These calculated values have been blurred a little, so none is exact

Calculations on Ca migration by the interstitial mechanism in GaAs [F-43m] (zinc-blende, charge +2) with approximate r²SCAN yield a migration barrier for 3D percolation of 1.75 eV. Calculations on a substitutional Sn impurity at the Si site paired with a substitutional Zr impurity at the Si site in low quartz (silicon dioxide) with approximate HSE yield an E_b for (Sn_Si–Zr_Si)⁺¹ formed from Sn_Si⁰ + Zr_Si⁰ + h⁺ (energy released on pairing) of 0.65 eV. Calculations on Na diffusing interstitially in monoclinic zirconium dioxide (+1 charge state) with approximate r²SCAN yield a migration barrier within the (1̄ 0 2) plane of 2.33 eV. With approximate HSE, we obtain for Ga on Si's site next to In on Si's site in diamond cubic Si [Fd-3m] a charge-state transition level (0/-1) under the CBM of 0.64 eV.